Estimates, from a fitted model

Columns: ML-estimated elastic constant C12 [GPa]; ML-estimated formation enthalpy [eV atom⁻¹]; ML-estimated volume per atom [Å³]
B$_{4}$C$_{3}$ (R-3m) 150, -0.19, 7.9
Ti$_{0.4}$W$_{0.6}$ 170, -0.05, 16.1
Mg0.98Ca0.02O2H2 42, -1.93, 8.3
Ti0.6V0.4Si2 45, -0.51, 13.6
TiCoNi 140, -0.37, 12.5
P3Pb5Br0.15Cl0.85O12 30, -2.01, 15.1
AlAsP$_{2}$ 50, -0.34, 18.6
LaPd2B2C 150, -0.55, 13.4